Estimates, from a fitted model

# ML-estimated volume modulus [GPa]; ML-estimated enthalpy of formation [eV per atom]; ML-estimated melting point [K]
CaCo2 (I41/amd): 90 -0.04 1316
TmAl2SiAsO9: 150 -3.0 1729
K0.02Na0.98MgF3: 75 -3.6 1262
Mo2S: 160 -0.40 1775
FeSb: 80 -0.08 1295
Cr0.18Mn0.82P: 130 -0.53 1452
NdGe2Cu2: 100 -0.57 1557
EuNiB2: 110 -0.46 1682